Estimates from a network trained on simulations for real and hypothetical materials

With ML-r2SCAN+rVV10, we obtain for orthorhombic Sr6AlGa2Bi3Se15 (Cmc21) a mean electron mass of 0.4 electron masses.